Task: estimate the ML-r2SCAN with HSE06 band edges result for the point defect Li_Ca in orthorhombic Ba2Ca3V4Se6O27 in #60 (in the growth that favours it most) (remark: further charges may be stable).
Answer: formation energy at the VBM for charge state +1 1.0 eV

Task: estimate the ML-r2SCAN meta-GGA result for CuPt2S in C2/m.
Answer: net spin moment 0.00 μB/atom